Rough figures, taken from calculations and perturbed at random

Crystal, Space group, System, Theory, Remark, Result
4H-SiC, -, P substituting for Si with Cl at a site normally held by C as its nearest neighbour, approximate HSE06, -, ε(0/-1) referenced to the valence band edge 3.63 eV
silicon, -, complex of Au on the Si site and interstitial C, approximate HSE06, Au_Si–C_i(+1) can rearrange into a lower defect; Au_Si–C_i can rearrange into a lower defect, binding energy evaluated at the valence band's top 1.22 eV
HfZrO4, Pc, "nearest-neighbor pair of a C_O substitution and C replacing an O atom, an ordered alloy", approximate HSE06, a level of C_O–C_O may be missing, +4/+2 charge-state transition energy above the VBM 2.21 eV